Surrogate-model predictions

The +1 state of Cl_O–V_O pair in tetragonal ZrO2 was studied in surrogate r2SCAN, where its diffusion barrier equals 2.57 eV.